# Approximate values from a learned model for materials that may not exist (not first-principles results)

When the Ti-ended tetragonal perovskite-structured PbTiO3(100)–Nb(110) interface is calculated with ML-r2SCAN+rVV10 with HSE06 band edges, the E_c − E_F at the interface is 0.3 eV.
When the wurtzite-structured BeO(10−10)–Ti(0001) interface is calculated with ML-r2SCAN+rVV10 with HSE06 band edges, the E_c − E_F at the interface is 4.6 eV.
When Ca(111) on ZnO(11−20) (wurtzite structure) is calculated with ML-r2SCAN+rVV10 with HSE06 band edges, the E_c − E_F at the interface is -0.3 eV.
When the rhombohedral oxyfluoride-structured YOF(0001)–Bi(0001) interface is calculated with ML-r2SCAN+rVV10 with HSE06 band edges, the E_c − E_F at the interface is 3.1 eV.
When the La-ended X1 oxyorthosilicate-structured La2SiO5(010)–Ru(0001) interface is calculated with ML-r2SCAN+rVV10 with HSE06 band edges, the E_c − E_F at the interface is 2.5 eV.
We ran ML-r2SCAN+rVV10 with HSE06 band edges on the zircon-structured HfSiO4(100)–Ir(001) interface and found that its E_c − E_F at the interface is 3.3 eV.
We ran ML-r2SCAN+rVV10 with HSE06 band edges on the trigonal boria-structured B2O3(01−11)–Pd(111) interface and found that its E_c − E_F at the interface is 3.8 eV.
When Ta(110) on LaInO3(001) (orthorhombic perovskite structure) is calculated with ML-r2SCAN+rVV10 with HSE06 band edges, the E_c − E_F at the interface is 0.7 eV.